a-Si₂₃.₂Ga₁₁.₁Sr₁.₄O₆₄.₃
functional: ML-HSE06 hybrid DFT
remark: a learned potential made the glass
estimated bandgap with tail states: 5.19 eV

a-Mg₂₄.₃Si₁₁.₃Ta₃.₃Sr₂.₉O₅₈.₂
functional: ML-r2SCAN meta-GGA
remark: a learned potential made the glass
estimated bandgap with tail states: 4.14 eV

amorphous gallium-germanium-silicon-tellurium-sulfur (6 at.% Ga, 28 at.% Ge, 8 at.% Si, 26 at.% Te and 32 at.% S)
functional: ML-r2SCAN+D3
remark: a learned potential made the glass
estimated electronic band gap ignoring tail states: 1.43 eV

a-Si₁₈.₉Al₁₀.₃Sc₃.₂Ti₃.₂O₆₄.₄
functional: ML-r2SCAN meta-GGA
remark: a learned potential made the glass
estimated bandgap with tail states: 3.30 eV

a-Al₂₄.₅Si₈.₄Y₅.₄O₆₁.₇
functional: ML-HSE06 hybrid DFT
remark: a learned potential made the glass
estimated bandgap with tail states: 5.48 eV

amorphous Si71La23Y6 oxide
functional: ML-r2SCAN meta-GGA
remark: a learned potential made the glass
estimated bandgap with tail states: 4.55 eV

amorphous Si97Al3 oxynitride with 20% N
functional: ML-r2SCAN meta-GGA
remark: a learned potential made the glass
estimated bandgap with tail states: 4.01 eV

a-Ti₁₇.₂Si₁₁La₆.₂O₆₅.₆
functional: ML-HSE06 hybrid DFT
remark: a learned potential made the glass
estimated bandgap with tail states: 4.44 eV

a-Si₂₀.₇Al₁₃.₉Sr₅.₂O₄₅.₈N₁₄.₅
functional: ML-r2SCAN meta-GGA
remark: a learned potential made the glass
estimated bandgap with tail states: 3.55 eV

amorphous As92Sc8 oxynitride with 28% N
functional: ML-r2SCAN meta-GGA
remark: a learned potential made the glass
estimated bandgap with tail states: 2.50 eV

a-Si₂₆.₇Sc₈O₆₅.₃
functional: ML-HSE06 hybrid DFT
remark: a learned potential made the glass
estimated bandgap with tail states: 5.72 eV

amorphous Al42Ta33Mg14Ga11 oxide
functional: ML-r2SCAN meta-GGA
remark: a learned potential made the glass
estimated bandgap with tail states: 3.89 eV

non-crystalline Si-La-Mg-O (cation ratio Si:La:Mg = 84:12:4)
functional: ML-r2SCAN meta-GGA
remark: a learned potential made the glass
estimated bandgap with tail states: 4.51 eV

a-Si₃₀.₈Y₇.₇O₃₈.₁N₂₃.₄
functional: ML-r2SCAN meta-GGA
remark: a learned potential made the glass
estimated bandgap with tail states: 3.55 eV

a-Si₃₃.₂Mg₄.₇Y₁.₂O₃₇.₂N₂₃.₈
functional: ML-r2SCAN meta-GGA
remark: a learned potential made the glass
estimated bandgap with tail states: 3.50 eV

a-Si₃₂Y₅.₆O₄₂.₄N₂₀
functional: ML-r2SCAN meta-GGA
remark: a learned potential made the glass
estimated bandgap with tail states: 3.61 eV

a-Si₁₇.₇Ta₁₃.₄O₆₈.₉
functional: ML-HSE06 hybrid DFT
remark: a learned potential made the glass
estimated bandgap with tail states: 5.15 eV

a-Al₂₇Si₈.₂Mg₃.₉O₆₀.₉
functional: ML-HSE06 hybrid DFT
remark: a learned potential made the glass
estimated bandgap with tail states: 5.30 eV

a-Si₂₅.₂Ta₉.₈O₄₅.₅N₁₉.₅
functional: ML-HSE06 hybrid DFT
remark: a learned potential made the glass
estimated bandgap with tail states: 3.35 eV

amorphous gallium-silicon-arsenic-selenium (19 at.% Ga, 14 at.% Si, 59 at.% As and 8 at.% Se)
functional: ML-HSE06 hybrid DFT
remark: a learned potential made the glass
estimated electronic band gap ignoring tail states: 1.97 eV

a-Mg₂₃.₅Si₁₉.₂O₄₈.₁N₉.₂
functional: ML-r2SCAN meta-GGA
remark: a learned potential made the glass
estimated bandgap with tail states: 3.42 eV

amorphous arsenic-tellurium-selenium (18 at.% As, 31 at.% Te and 51 at.% Se)
functional: ML-HSE06 hybrid DFT
remark: a learned potential made the glass
estimated electronic band gap ignoring tail states: 1.66 eV

amorphous arsenic-antimony-tellurium (13 at.% As, 23 at.% Sb and 64 at.% Te)
functional: ML-HSE06 hybrid DFT
remark: a learned potential made the glass
estimated electronic band gap ignoring tail states: 1.16 eV

amorphous silicon-arsenic-tellurium (12 at.% Si, 10 at.% As and 78 at.% Te)
functional: ML-HSE06 hybrid DFT
remark: a learned potential made the glass
estimated electronic band gap ignoring tail states: 1.36 eV